Surrogate-model predictions

At the ML-HSE06 level, substitutional Mg on the Ga sublattice paired with Ta in place of one Ga atom in wurtzite GaN (P63mc) shows a complex binding energy for total charge 0 of 0.62 eV.

According to ML-estimated HSE06, a pair made of a vanadium interstitial and Sb on the Zr site in baddeleyite (ZrO2) has a complex binding energy (isolated defects minus complex) for Sb(Zr)[−] + vanadium(i)[0] → (Sb(Zr)-vanadium(i))[−] of 0.47 eV.

According to ML-estimated HSE06, the +4 state of mobile interstitial Zr in SiO2 (α-quartz) has a migration barrier of 0.94 eV.

At the ML-HSE06 level, a missing As atom beside Lu on the Al site in B3 AlAs (remark: shallow levels aren't counted) shows a +3/+1 thermodynamic level (from VBM) of 0.19 eV.

According to ML-HSE06, interstitial F next to interstitial H in wurtzite ZnO has a pair binding energy for a Fermi level at the valence band's top of 0.2 eV.

At the estimated HSE06 level, the Ga-on-Sr substitution directly beside a single O interstitial in antiferrodistortive SrTiO3 (remark: shallow levels aren't counted) shows a CBM-referenced depth of ε(-1/-3) of 0.15 eV.

According to ML-predicted HSE06, Al on Si's site next to O on N's site in β-Si3N4 (remark: shallow levels aren't counted) has a E(0/-2) − E_VBM of 4.79 eV.

At the surrogate HSE06 level, a P_Ge substitution beside a K_Ge substitution in zinc-blende SiGe (an ordered alloy) shows a binding energy of the pair in charge state 0 of 0.94 eV.